KBe4InGa4Se6Te6 (01-1) surface (No. 1) by ML-r2SCAN → surface energy 0.4 J/m2
ordered FeS0.75Se0.25 (No. 1) by ML-r2SCAN+rVV10 → electron effective mass 4 m_e
monolayer MoTe2 on Sb(01-12) by ML-r2SCAN+rVV10 → unrelaxed work of separation 0.4 J/m²
YRh5/F-terminated diamond (111) Schottky junction by ML-r2SCAN with HSE06 band edges (remark: this method failed a lab check) → electron barrier 0.7 eV
BAsO3 (No. 182) by ML-HSE06 → estimated band gap 5.5 eV
CsInICl (No. 60) by ML-HSE06 → estimated band gap 2.9 eV
Ba2Ga3Sb (10-12) surface (No. 156) by ML-r2SCAN → surface energy 0.6 J/m2
LiGaWTeO8 (No. 3), O interstitial (O_i), in the growth that favours it most by ML-r2SCAN with HSE06 band edges (remark: further charges may be stable) → formation energy with Fermi level in mid gap 3.4 eV
β-AlGaO3/β-Al0.5In0.25Ga1.25O3 on β-AlIn0.25Ga0.75O3(001) by an ML model of a dielectric-dependent hybrid + SOC (remark: this method failed a lab check) → hole barrier from the first layer into the second -0.2 eV
Cs2MoNIBr4 (I4mm) by ML-HSE06 → formation energy -1.1 eV/atom
columbite-type magnesium niobate, Mn substitutional on Mg (Mn_Mg) by ML-r2SCAN with HSE06 band edges (remark: further charges may be stable) → transition level above valence band (+1/0) 2.8 eV
ordered CuTe0.5Se0.5 (No. 160) by ML-r2SCAN → estimated band gap 0.0 eV
ScReC2 (10-14) surface (No. 166) by ML-BEEF-vdW, on RPBE's structures → adsorption energy of CO by BEEF-vdW -1.1 eV
CoV2O6 (cobalt metavanadate) (No. 12) by ML-r2SCAN+U → hole mass 5 m_e
InBi3Sb3RhO12 (No. 8) by ML-r2SCAN+rVV10 → hole mass 3.0 m_e
ordered Cs0.75Na1.25SeHI (No. 160) by ML-r2SCAN+rVV10 → estimated band gap 3.3 eV